Properties predicted by machine learning for known or invented materials (not simulated directly)

compound & space group & theory & remark & result \\
\hline
BaCoO8S2 & C2/m, No. 12 & ML-HSE06 & - & estimated band gap 4.99 eV \\
GaAs1−xSbx (x = 0.375)/Al0.25Ga0.75As0.5Sb0.5 interface on In0.125Al0.875As(001) & - & ML-HSE06 + SOC & this method failed a lab check & electron barrier from the first layer into the second 0.29 eV \\